Surrogate-model predictions

We ran ML-predicted HSE06 on the H_i-Li_i pair in bixbyite In2O3 and found that its neutral binding energy is -0.22 eV.
We ran surrogate HSE06 on Bi on Ge's site next to interstitial Ni in germanium and found that its binding energy (positive if they attract) (Bi_Ge(+1) + Ni_i(0) → Bi_Ge–Ni_i(+1)) is -0.1 eV.
When the first-neighbour pair formed by the N_i defect and the N_i defect in monoclinic HfO2 (P21/c) is calculated with ML-estimated HSE06, the binding energy evaluated at mid-gap is 1.32 eV.
When an empty Si lattice site adjacent to Zr substituting for Si in hafnon, HfSiO4 is calculated with surrogate HSE06, the binding energy (positive if they attract) (Zr_Si(0) + v_Si(-4) → Zr_Si–v_Si(-4)) is 0.48 eV.